These calculated values have been blurred a little, so none is exact.

The short answer is that the approximate r2SCAN three-dimensional migration energy for diffusion of rhodium-site vanadium via rhodium vacancies in fcc metallic rhodium is 1.93 eV.
In this work, the lowest energy found relative to the nearest-neighbour configuration for defects 5.06 Å apart in charge state +1 for a complex of a sulfur-site vacancy and a rhenium atom occupying a tungsten lattice site in 2H-tungsten disulphide (P63/mmc) at the approximate r2SCAN level is 0.10 eV.
Approximate r2SCAN predicts the E_seg (from bulk Ge) for Cu_i at the Si0.5Ge0.5/Ge(001) heterointerface (1.55×10¹⁴ atoms/cm²) (remark: another sort of site lies lower; the alloy is an ordered stand-in) to be -0.4 eV.
Approximate r2SCAN energy barrier for migration within the (0 0 1) plane for hafnium diffusing interstitially in hexagonal lanthanum(III) oxide (net charge +4): 1.5 eV.
Q: What is the approximate HSE06 migration energy (E_m) parallel to [0 1 0] for molybdenum diffusing interstitially in θ-aluminium oxide (doubly positive, unpaired electrons: 2)? A: 1.04 eV.
For the (2-/-) level relative to the valence band maximum of Si on B's site next to a vacancy of B in h-BN (P63/mmc), approximate HSE06 yields about 3.86 eV.
The approximate r2SCAN functional places the dopant–vacancy binding energy (positive for a bound pair) for diffusion of molybdenum-site platinum via molybdenum vacancies in bcc molybdenum at about 0.6 eV.
Based on approximate r2SCAN+rVV10 with HSE06 band edges, the ΔE_c (MoTe2 relative to InP) for the MoTe2 (0001) [P63/mmc]/InP (100) [F-43m] interface is estimated at -0.42 eV.
With exchange and correlation described by approximate HSE06, the E_b for neutral defects (> 0 is attractive) for a complex of a phosphorus atom occupying a nitrogen lattice site and a fluorine atom occupying a nitrogen lattice site in α-gallium(III) nitride is 0.48 eV.
Estimated formation energy of a vacancy for diffusion of nickel-site zinc via nickel vacancies in fcc nickel (approximate r2SCAN): about 1.85 eV.
